These calculated values have been blurred a little, so none is exact

approximate hybrid DFT (HSE06) gives a C_O-Ca_Hf pair in monoclinic HfO2 a binding energy of the complex (positive if bound) for C_O^1+ + Ca_Hf^2- → (C_O–Ca_Hf)^1- of 1.22 eV. approximate hybrid DFT (HSE06) predicts that a V_Ge-H_i pair in alpha-quartz GeO2 (remark: v_Ge–H_i(-3) may not be converged; v_Ge–H_i can rearrange into a lower defect; v_Ge(-4) may not be converged; v_Ge can rearrange into a lower defect) has a binding energy of the complex (positive if bound) for V_Ge^4- + H_i^1+ → (V_Ge–H_i)^3- of 3.83 eV. approximate hybrid DFT (HSE06) predicts that a V_Hf-H_i pair in ordered Hf0.5Zr0.5O2 (#7) (chemically ordered alloy) (remark: v_Hf can rearrange into a lower defect) has a binding energy of the complex (positive if bound) for V_Hf^2- + H_i^1+ → (V_Hf–H_i)^1- of 1.58 eV.